formula & symmetry & functional & hole mass [m_e] \\
\hline
triclinic SbH$_3$Cl$_8$ & P$\bar{1}$ & ML-r2SCAN+rVV10 & 5.4 \\
tetragonal sodium metaaluminate & P4$_1$2$_1$2 & ML-r²SCAN & 3.4 \\
triclinic K$_2$Na$_2$Li$_2$FeBO$_6$ & P$\bar{1}$ & ML-r²SCAN & 20.4 \\
orthorhombic AlCd$_2$Ga$_3$Se$_4$S$_4$ & Cccm & ML-r²SCAN & 1.44 \\
tetragonal Cs$_3$SbBr$_6$ & P4$_2$/m & ML-r2SCAN+rVV10 & 3.9 \\
LiNaBeF4 & P21/m & ML-r²SCAN & 6.2 \\
tetragonal BaCa$_3$Sb$_2$O & I4mm & ML-r2SCAN+rVV10 & 0.36 \\
triclinic C$_{11}$H$_{11}$NO$_3$Te$_2$ & P$\bar{1}$ & ML-r2SCAN+rVV10 & 3.3 \\
triclinic RbCOS$_4$H & P$\bar{1}$ & ML-r²SCAN & 5.5 \\
orthorhombic LiSrYO$_4$ & Imma & ML-r²SCAN & 2.14 \\
trigonal Cd$_2$(NH$_3$)F$_4$ & P3m1 & ML-r2SCAN+rVV10 & 3.20 \\
orthorhombic BeAlSiO$_3$N & Pca2$_1$ & ML-r²SCAN & 3.2 \\
monoclinic RbLiCaCl$_4$ & P2$_1$/m & ML-r2SCAN+rVV10 & 2.13 \\
triclinic K$_4$MnGa$_3$O$_8$(OH)$_4$ & P1 & ML-r²SCAN & 13.7 \\
trigonal Mg$_3$Cd$_3$Ga$_2$S$_{11}$ & P3m1 & ML-r2SCAN+rVV10 & 2.34 \\
orthorhombic Ca$_3$PbS$_4$ & Pmmm & ML-r2SCAN+rVV10 & 0.36 \\
RuK$_{3}$F$_{7}$ & Cm, No. 8 & ML-r²SCAN & 34 \\
orthorhombic Pa$_5$Tl$_{15}$Zn$_6$Sn$_4$O$_{30}$ & P2$_1$2$_1$2$_1$ & ML-r2SCAN+U & 2.53 \\
TaScBa$_{2}$Se$_{6}$ & Fm$\bar{3}$m, No. 225 & ML-r2SCAN+rVV10 & 0.64 \\
Si10H14Cd2NiO6 & P21 & ML-r2SCAN+rVV10 & 2.05 \\
orthorhombic Fr$_5$Li$_5$Mg$_2$Cd$_3$Te$_{10}$ & Cmme & ML-r2SCAN+rVV10 & 1.27 \\
orthorhombic Ca$_2$Ga$_2$Zr$_2$O$_9$ & Cmce & ML-r²SCAN & 3.3 \\
K2LiRh3F12 & R-3m & ML-r²SCAN & 9.1 \\
triclinic antimony triazide & P$\bar{1}$ & ML-r2SCAN+rVV10 & 1.95 \\